formula, symmetry, system, functional, remark, result
Si3S3N5O3F21, P-3, -, ML-r²SCAN+rVV10, -, bulk modulus K 16 GPa
AlBi4As3O15, P1, -, ML-DFT-HSE06, -, high-frequency relative permittivity 4.4
monolayer WS2 on a Mo (111) electrode, -, -, ML-r²SCAN+rVV10 with HSE06 band edges, this method failed a lab check, ΦBn 0.7 eV
Al0.5625Ga0.4375Sb/In0.8125Al0.1875As0.5Sb0.5 on GaSb(001), -, -, ML-HSE06 with spin–orbit coupling, this method failed a lab check, VBO (first layer − the second layer) 0.0 eV
Ga(010) on YF3(010) (β-YF3 structure), -, -, ML-r²SCAN+rVV10, this method failed a lab check, separation work 0.2 J m-2
PdTaO3, Pm-3m, -, ML-DFT-r2SCAN, -, formation energy -1.9 eV atom⁻¹
Cmc21 Si2N2O(110) on I-42d CuGaS2(101), -, -, ML-r²SCAN+rVV10 with HSE06 band edges, -, VBO (film − the substrate) -1.6 eV
SrMnO3 (strontium manganese oxide), P63/mmc, "(10-10) facet, from the bulk band edges", ML-r²SCAN+U, -, ionization energy 4.8 eV
YAs, P63mc, (10-10) surface, ML-DFT-r2SCAN, -, E_surf 0.8 J m-2
LuBi3O6 (lutetium bismuth oxide), R-3, "point defect H_i, in the growth that favours it most", ML-r²SCAN with HSE06 band edges, further charges may be stable, defect formation energy E^f for a mid-gap Fermi level 0.3 eV
NbBr2H2(011) slab, Immm, -, ML-r²SCAN+rVV10, -, E_surf 0.2 J m-2
C14H12F2N6O2S, P-1, -, ML-r²SCAN+rVV10, -, formation energy -0.2 eV atom⁻¹